Learned estimates of DFT results for known or invented materials (not first-principles results).

ML-r2SCAN with HSE06 band edges gives the point defect Hᵢ in Sr₂VN₃ (#15) (in the growth limit that most favours this defect) (remark: further charges may be stable) a formation energy with Fermi level in mid gap of 0.46 eV.